Learned estimates of DFT results for known or invented materials (not first-principles results):

NbTc/amorphous HfO2 interface by ML-r²SCAN (remark: a learned potential made the glass; this method failed a lab check) -> effective work function 3.9 eV
Sc2Ni2O7 [Fd-3m, no. 227], substitutional magnesium impurity at the scandium site (MgSc) by ML-r2SCAN with HSE06 band edges (remark: further charges may be stable) -> transition level above valence band (+1/0) 0.4 eV
ZnMgSe2 [I-42d, no. 122], substitutional palladium impurity at the magnesium site (PdMg), growth conditions giving the lowest defect formation energy by ML-r2SCAN+rVV10 with HSE06 band edges (remark: further charges may be stable) -> formation energy with Fermi level in mid gap 1.2 eV
Nb5BaO13 [Pbcm, no. 57], oxygen vacancy (Vac_O) diffusion, path: the easiest by ML-r2SCAN on a learned potential's paths -> migration barrier 0.9 eV
Ce2Se3S3 [Pm, no. 6], at a temperature of 300 K by ML-r2SCAN+rVV10 -> isotopically pure lattice thermal conductivity 2.4 W/(m K)
crystalline TiNiC2/amorphous ZrO2 interface by ML-r²SCAN (remark: a learned potential made the glass) -> unrelaxed work of separation 2.1 J/m²
Gd3ONS2 [C2/m, no. 12], N and O on each other's sites, charge: 0 by ML-r²SCAN -> energy to exchange two nearby atoms 0.3 eV
amorphous boron silicon oxide (Si/(B+Si) = 0.39) by ML-r2SCAN+rVV10 (remark: a learned potential made the glass) -> formation energy -2.7 eV/atom
Al2Ga3CrMg2K2Te8 [P2_1, no. 4] by ML-r2SCAN+rVV10 -> predicted band gap 0.4 eV
ZnSe/GaP0.125As0.875 interface on a (110) Ge substrate by ML-HSE06 + spin-orbit coupling (remark: this method failed a lab check) -> hole barrier from the first layer into the second -0.9 eV
Pd6Mg2B [P-3m1, no. 164] by ML-r2SCAN, quasi-harmonic to first order -> mean linear thermal expansion at 300 K by r2SCAN 13 10⁻⁶/K
Nb2CS2/single-layer HfSe2 contact by ML-r2SCAN+rVV10 -> unrelaxed work of separation 0.3 J/m²
CoIn2 on top of AlN(0001) by ML-r2SCAN with HSE06 band edges (remark: this method failed a lab check) -> electron barrier 2.0 eV
amorphous Mg61N28B11 by ML-r²SCAN (remark: a learned potential made the glass; the modulus is about 15% above a fully relaxed glass's) -> Young's modulus 70 GPa
AgMg3Al4(HCrO4)4(CrO4)4·8H2O [P1, no. 1] by ML-HSE06 -> predicted band gap 1.8 eV
Mg6K5CsF18 [C2/m, no. 12] by ML-r²SCAN -> static permittivity 7
Rh9Y2Ca [R-3m, no. 166] by ML-r²SCAN -> predicted band gap 0.0 eV
crystalline Pt3Nb/amorphous ZrO2 interface, with 2 O/nm² at the interface by ML-r²SCAN (remark: a learned potential made the glass; this method failed a lab check) -> effective work function 4.7 eV
orthorhombic NiLi2O2 by ML-r2SCAN+U (remark: without LO-TO splitting) -> top optical phonon 642 cm⁻¹
Be2CdSe3 [Fdd2, no. 43], hydrogen interstitial defect (H_i) by an ML model of the study of a defect (r2SCAN, against HSE06's band edges, with one trapped carrier's self-interaction removed) (remark: further charges may be stable) -> defect's formation energy in mid-gap, under the growth that favours it 2.0 eV
Li2PtH6 [Pnma], interstitial H by ML-HSE06 (remark: further charges may be stable) -> transition level above valence band (+1/0) 3.1 eV
Al2Te2Se [Cmc2_1, no. 36], substitutional magnesium impurity at the aluminum site (MgAl) by an ML model of the study of a defect (r2SCAN+rVV10, against HSE06's band edges) (remark: further charges may be stable) -> defect's formation energy in mid-gap, under the growth that favours it 0.3 eV
Ni4Sc3Ge4 [Immm, no. 71] by ML-r2SCAN+rVV10 -> bulk modulus 142 GPa
Zn3HgSe4 [P-43m, no. 215], substitutional samarium impurity at the mercury site (SmHg) by ML-r2SCAN with HSE06 band edges (remark: further charges may be stable; 4f levels left out) -> transition level above valence band (+1/0) 1.6 eV